Machine-learning estimates, not calculations

| Compound | Method | Remark | W_sep [J m-2] |
|---|---|---|---|
| P63/mmc Sr(10-10) on Pm-3n Nb3Pt(100) | ML-predicted r²SCAN+rVV10 | - | 2.21 |
| tetragonal TaMoN(001) grown on body-centered tetragonal In(001) | ML-predicted r²SCAN+rVV10 | - | 1.18 |
| rhombohedral LaCuO₃(101̄4) grown on double perovskite Ca₃WO₆(010) | ML-predicted r²SCAN+rVV10 | this method failed a lab check: work of separation | 2.37 |
| tetragonal NbPd₃(001) grown on tetragonal LiOH(001) | ML-predicted r²SCAN+rVV10 | this method failed a lab check: work of separation | 0.67 |
| film of Hf(0001) on Si-ended V₃Si(111) (A15 structure) | ML-predicted r²SCAN+rVV10 | this method has passed no lab check, and failed one on pairs that react | 4.02 |
| bcc Ta(110) grown on tetragonal CoSn₂(100) | ML-predicted r²SCAN+rVV10 | - | 2.79 |
| cubic PdCu₃(100) grown on hexagonal ZrNi₃(0001) | ML-predicted r²SCAN+rVV10 | - | 3.79 |
| orthorhombic CaTiO₃(010) grown on rock-salt HoN(100) | ML-predicted r²SCAN+rVV10 | - | 1.72 |